Values estimated by a neural network for materials that may not exist (not first-principles results)

With ML-r2SCAN+rVV10, we obtain for an IrSi(011) (Pnma)/AgYTe₂(101) (P4̄2₁m) stack (remark: this method failed a lab check) a work of separation of 1.26 J/m².
With ML-r2SCAN+rVV10, we obtain for an YbHg(100) (Pm3̄m)/SiGe(110) (F4̄3m) stack (remark: this method failed a lab check) a work of separation of 2.46 J/m².
With ML-r2SCAN+rVV10, we obtain for an YB₂(112̄0) (P6/mmm)/GeSe(001) (Pnma) stack (remark: this method failed a lab check) a work of separation of 1.89 J/m².
With ML-r2SCAN+rVV10, we obtain for a PdGe(101) (Pnma)/LiF(100) (Fm3̄m) stack (remark: this method failed a lab check) a work of separation of 0.35 J/m².
With ML-r2SCAN+rVV10, we obtain for an AlTi₄N₃(0001) (P6₃/mmc)/Ti₅Si₃(101̄0) (P6₃/mcm) stack (remark: this method failed a lab check) a work of separation of 4.75 J/m².
With ML-r2SCAN+rVV10, we obtain for a Sb(0001) (R3̄m)/SnO₂(100) (P4₂/mnm) stack (remark: this method failed a lab check) a work of separation of 0.43 J/m².
With ML-r2SCAN+rVV10, we obtain for a TiC(100) (Fm3̄m)/K₂Se(110) (Fm3̄m) stack (remark: this method failed a lab check) a work of separation of 0.50 J/m².
With ML-r2SCAN+rVV10, we obtain for a VIr₃(110) (Pm3̄m)/BN(110) (F4̄3m) stack (remark: this method failed a lab check) a work of separation of 2.59 J/m².